Estimates, from a fitted model

Columns: ML-estimated lattice constant c [Å]; ML-estimated modulus of rigidity [GPa]; ML-estimated formation enthalpy [eV/atom]; ML-estimated θ_D [K]
SrTiF₆ (R-3m, no. 166) is 7.85, 28.1, -3.8, 350
Li3Ca0.7Mg0.3MnN3 (R-3) is 10.80, 59, -0.76, 587
SrBiOF (P4/nmm) is 13.33, 25.3, -2.6, 219
NdGaPd (P-62m, no. 189) is 4.351, 25.3, -0.9, 211
BeC₂F₈ (I4₁cd, no. 110) is 9.85, 6.8, -2.3, 247
Li3Al9Si (P63/mmc) is 8.26, 43.0, -0.16, 542
BaLi(ReO₄)₃ (P6₃/m, no. 176) is 11.84, 16.5, -2.0, 230
Cr₂Te₃O₁₂ (R-3, no. 148) is 16.00, 77, -1.5, 481
Li8K3MgS6N2O36 (R-3) is 14.08, 15.4, -1.5, 371
Lu₀.₉₄Sm₀.₀₆VO₄ (I4₁/amd, no. 141) is 6.42, 55, -3.2, 406
SrPO₂ (R-3m, no. 166) is 13.13, 32.1, -2.6, 362
NaAg₂AsO₄ (I-42m, no. 121) is 8.91, 13.9, -1.2, 225
NdAl₁.₁₃Ge₀.₂₆₄As₀.₆₁₆ (I4₁md, no. 109) is 16.56, 45.8, -1.0, 330
Zr₀.₀₅Ti₀.₉₅O₂ (P-3m1, no. 164) is 5.96, 90, -3.3, 681
NaScTi₂O₆ (R-3c, no. 167) is 15.23, 88, -3.3, 635
CaFe2SiC (I4/mmm) is 9.30, 69, -0.34, 453
SSb₂ (P-3m1, no. 164) is 14.89, 20.8, -0.17, 211
La₁.₇₅Ba₀.₂₅MgO₄.₀₈ (I4/mmm, no. 139) is 17.92, 72, -3.5, 445
Sr₂Mg₃Ag₉Sb₇ (P-6, no. 174) is 5.66, 20.4, -0.36, 186
GePt₃Sb (P4/nmm, no. 129) is 7.57, 43.0, -0.44, 206
YFe1.14Ga0.86Si2 (I4/mmm) is 10.48, 66, -0.61, 428
Sr₃Er₂Cl₂O₅ (I4/mmm, no. 139) is 20.86, 41.5, -3.4, 331
K₃CoCl₅ (I4/mcm, no. 140) is 11.13, 8.7, -1.9, 213
HfNi₁.₀₅Al₀.₉₅ (P6₃/mmc, no. 194) is 4.524, 76, -0.65, 348
Y0.06Lu1.94CCl2 (R-3m) is 21.03, 26.2, -1.8, 241
SrGaAu (P6₃/mmc, no. 194) is 7.38, 21.7, -0.63, 201
GaBi2ClO4 (P4/mmm) is 8.18, 37.8, -1.6, 293
YRhGa₅ (P4/mmm, no. 123) is 6.64, 57, -0.61, 361
LaSSe₂As (R-3m, no. 166) is 15.53, 22.5, -1.3, 218
TmRhTeO₆ (P-31c, no. 163) is 7.37, 73, -2.0, 428
AlAsH5NO5 (P43212) is 9.62, 22.2, -1.4, 444
ZnSnP₁.₄As₀.₆ (I-42d, no. 122) is 12.84, 38.1, -0.29, 330